Properties predicted by machine learning for materials that may not exist.

Calculations on triclinic La₇Ag₉HgGeSe₁₀S₈ (P-1, no. 2) with ML-r2SCAN+rVV10 yield an effective mass of electrons of 0.51 m_e.

With ML-r2SCAN meta-GGA, we obtain for Rb3V3GeS2O5 (P63) an effective mass of electrons of 6.7 m_e.

Calculations on triclinic Y₈AuIn₇O₂₄ (P-1, no. 2) with ML-r2SCAN meta-GGA yield an effective mass of electrons of 3.4 m_e.

With ML-r2SCAN meta-GGA, we obtain for Ca3WN4 (Pbca) an effective mass of electrons of 1.79 m_e.